These calculated values have been blurred a little, so none is exact

* LiTaO3, interstitial S atom, q = -2, rhombohedral: approximate HSE06 (remark: In r2SCAN a form with the displaced host atom further from the guest, or the host further rearranged, lies up to 0.3 eV below the lowest compact form; The lowest form's or the saddle's largest moves, in the smaller cell and then in HSE06, add up to over 0.8 Å, so HSE06's value is less sure) migration barrier (along [1 -1 -1]) 0.27 eV